Machine-learning estimates, not calculations

Compound  Functional  Remark  Work of separation [J/m²]
Pnma Ni2Si(001) on Pm-3m Ti3AlN(110)  surrogate r2SCAN+rVV10  -  4.88
Pm-3m PdCu₃ (110) covered by Fd-3m TiW (110) [bcc (110)]  surrogate r2SCAN+rVV10  -  4.4
Cmcm BaPd(111) on Im-3m Mo(100)  surrogate r2SCAN+rVV10  -  2.53
CuPd (110) on CdF₂ (110)  surrogate r2SCAN+rVV10  this method failed a lab check: a work of adhesion's change between two substrates  1.2
Pnma MoO3(100) on Fm-3m HgF2(110)  surrogate r2SCAN+rVV10  -  0.21
P6₃/mmc PtSn (10-11) covered by Fm-3m Au (111)  surrogate r2SCAN+rVV10  -  2.19
Fm-3m HoS (100) covered by Cmcm CaAg (001)  surrogate r2SCAN+rVV10  -  1.17
R-3m NaHoS₂ (0001) covered by P6₃/mmc ScTe (10-13)  surrogate r2SCAN+rVV10  this method failed a lab check: work of separation  0.94
P6/mmm TiB₂ (10-11) covered by P4₂/mnm IrO₂ (100)  surrogate r2SCAN+rVV10  -  3.63
P6₃/mmc AuSn (10-10) covered by Pmmn Cu₃Sn (100)  surrogate r2SCAN+rVV10  -  1.36
P21/c Pt5Se4(001) on Pm-3m PrHg(110)  surrogate r2SCAN+rVV10  -  2.25
P6₃mc ZnO (11-20) covered by Pm-3m ScAl₃ (110)  surrogate r2SCAN+rVV10  this method failed a lab check: work of separation  2.12